Within ML-DFT-r2SCAN, the (100) surface of SrPdSn3 in I4mm is found to have an energy of hydrogen adsorption with the regularized-restored SCAN (r²SCAN) functional of 0.1 eV.